ML-r²SCAN+rVV10 predicts that AlSb (aluminum antimonide) [P63mc, #186] (300 K) has a phonon thermal conductivity for a grain size of 100 nm of 15.3 W m-1 K-1.